# Learned estimates of DFT results (not calculations)

ML-r²SCAN run on Ni4B3 on 6H-SiC(0001) finished: interface energy per unit area = 1.68 J/m²
ML-r2SCAN+rVV10 run on amorphous Zn63Si19Fe18 oxide (remark: a learned potential made the glass) finished: density = 4.75 g/cc